| Crystal | Symmetry | Case | Theory | Remark | Result |
|---|---|---|---|---|---|
| orthorhombic K2Te3 (potassium tritelluride) | Pnma | (201) facet | ML-r2SCAN+rVV10 | - | surface formation energy 0.29 J m⁻² |
| rhombohedral PaH2Cl2 | R-3m | - | ML-r2SCAN+rVV10 | - | heat of formation -1.37 eV/atom |
| Zn2Ge2As3P | C2 | Al on Zn's site, in the growth that favours it most | ML-r2SCAN with HSE06 band edges | further charges may be stable | formation energy (E_F = E_g/2) 0.56 eV |
| In0.625Al0.375As0.75P0.25/In0.5Al0.25Ga0.25As, strained to InP (001) | - | - | ML-HSE06 with spin–orbit coupling | this method failed a lab check | valence band step from the second layer to the first layer -0.14 eV |
| monoclinic Mg5ZnO6 | C2/m | O-site N, at the allowed chemical potentials that minimize its formation energy | ML-r2SCAN with HSE06 band edges | further charges may be stable | formation energy (E_F = E_g/2) 2.86 eV |
| GdWO4Br | Cmmm | - | ML-r²SCAN | - | effective mass of electrons 1.87 mₑ |
| triclinic AsO2F | P1 | - | ML-r²SCAN | - | optical dielectric constant calculated with r2SCAN 3.12 |
| RbNaSe2O7 | P-1 | (001) surface | ML-r²SCAN | - | VBM depth below vacuum 7.41 eV |